# Properties predicted by machine learning for possibly hypothetical materials (not first-principles results)

La2Mg5SnHg6S [C2/c] by ML-r²SCAN → binding energy per atom relative to free atoms (SOC included) 2.35 eV/atom
SrMgAu2Sn [I-4m2] by ML-r²SCAN → stiffness coefficient c$_{13}$ 56 GPa
Mg$_{4}$PoSe$_{3}$ [I4$_{1}$22] by ML-r2SCAN+rVV10 → conduction-band effective mass parallel to the ab plane 0.189 mₑ
Zr6InBi2 [P-6] by ML-r²SCAN → interband imaginary permittivity ε″ at 1.25 eV 33.4